| formula | space group | case | functional | result |
|---|---|---|---|---|
| Pr7Nb8VO32 | C2 | - | ML-r2SCAN meta-GGA | elastic tensor component C13 102 GPa |
| Hf2Zn4NiBi | Cmc21, no. 36 | - | ML-r2SCAN meta-GGA | root mean square (RMS) electron velocity on the Fermi surface 4.0 ×10⁵ m/s |
| BiAsSe3 | P3m1, no. 156 | Si_As | ML-r²SCAN+rVV10, against HSE06's band edges | depth of the defect's deepest level from the nearer band edge 0.21 eV |
| HgAsS3 | C2/m, no. 12 | - | ML-r²SCAN+rVV10 | F_vib(200 K) 7 meV/atom |
| Sr35Ca2Zn2Hg2 | P-3m1, no. 164 | - | ML-r2SCAN meta-GGA | unscreened free-electron (Drude) plasma energy 1.7 eV |
| CoRu15Ge16 | P-4m2, no. 115 | - | ML-r2SCAN meta-GGA | energy change from FM to the most stable non-FM ordering -4 meV per magnetic atom |
| Nb3Mo3N | Fd-3m, no. 227 | - | ML-r²SCAN+rVV10 | Fermi-level spin polarization magnitude 5 % |
| SrRh2Ge2 | Fddd | - | ML-r2SCAN meta-GGA | elastic tensor component C11 148 GPa |
| Sc6AgIn5 | Cmmm, no. 65 | - | ML-r2SCAN meta-GGA | ε_2 at 3 eV excluding the intraband (Drude) term 12 |
| Ni2InAsO6 | R3, no. 146 | - | ML-r²SCAN+U | F_vib(600 K) -29 meV/atom |
| Cs2AgTaTe4 | C2, no. 5 | - | ML-r²SCAN+rVV10 and r²SCAN | total intensity of the IR-active modes 403 km/mol |
| C16H8F2As2O2 | P21/c, no. 14 | - | ML-r²SCAN+rVV10 | m_h* (DOS) 7 mₑ |